Estimated by a model fitted to DFT

Formula & System & Functional & Reaction energy gain for B_Si(-1) + Sn_C(+1) → B_Si–Sn_C(0) [eV] \\
\hline
4H-SiC & Sn_C substitution beside B in place of one Si atom & ML-estimated HSE06 & 2.24 \\